- beryllium selenide in P42/mnm, no. 136: ML-DFT (r2SCAN) hole mass 0.68 m_e
- AgInHfS4 in Imma, no. 74: ML-DFT (r2SCAN) hole mass 0.80 m_e
- LaWO3(CO3) in Cmce, no. 64: ML-r2SCAN+rVV10 hole mass 9.2 m_e
- GaFe7Ni8F40 in C2/c, no. 15: ML-r2SCAN+U hole mass 11.4 m_e